Estimates for ideal, clean interfaces

## film of Ti₂N(110) on ZnO(11-20)
ML-estimated r²SCAN+rVV10 results
remark: this method failed a lab check: work of separation
interface separation energy: 3.5 J m-2

## film of V₆Si₅(110) on SiO₂(101) (I-42d)
ML-estimated r²SCAN+rVV10 results
remark: this method failed a lab check: work of separation
interface separation energy: 2.46 J m-2

## Pm-3m Ti3AlN(100) on I4/mcm Fe2B(001)
ML-estimated r²SCAN+rVV10 results
interface separation energy: 4.39 J m-2

## film of Rh(111) on TmIn₃(110)
ML-estimated r²SCAN+rVV10 results
interface separation energy: 3.39 J m-2

## Ni₂Si(101)/Ir(111) interface
ML-estimated r²SCAN+rVV10 results
remark: this method has passed no lab check, and failed one on pairs that react
work of interfacial separation per unit area: 4.64 J m-2

## film of Au(100) on LaCuOSe(101)
ML-estimated r²SCAN+rVV10 results
remark: this method failed a lab check: work of separation
interface separation energy: 1.05 J m-2

## I41/a BaWO4(001) on F-43m TiCoSb(110)
ML-estimated r²SCAN+rVV10 results
interface separation energy: 0.82 J m-2

## film of Ca(111) on tetragonal MoO₂(100)
ML-estimated r²SCAN+rVV10 results
interface separation energy: 2.94 J m-2

## film of TbTe(100) on SrSn(001)
ML-estimated r²SCAN+rVV10 results
interface separation energy: 0.64 J m-2

## film of HfSi₂(010) on Nb₃Al₂C(100)
ML-estimated r²SCAN+rVV10 results
interface separation energy: 3.93 J m-2

## Fd-3m ScNi2(110) on Fm-3m CaF2(110)
ML-estimated r²SCAN+rVV10 results
remark: this method failed a lab check: work of separation
interface separation energy: 1.51 J m-2

## P63/mmc MoSe2(0001) on Pm-3m KMgH3(100)
ML-estimated r²SCAN+rVV10 results
interface separation energy: 0.21 J m-2